Estimated by a model fitted to DFT

orthorhombic TiGe₂(111) deposited on cubic HoS(100) by estimated r2SCAN+rVV10 => interfacial work of separation 1.2 J m-2
cubic Co₂FeAl(100) deposited on monoclinic PaOBr₃(10-1) by estimated r2SCAN+rVV10 (remark: this method failed a lab check: work of separation) => interfacial work of separation 0.9 J m-2